Estimates for ideal, clean interfaces

According to ML-r²SCAN+rVV10, I-4 Zr3Te(100) on P63/mmc MgMoN2(10-12) (remark: this method failed a lab check: work of separation) has an interface separation energy of 3.2 J/m2.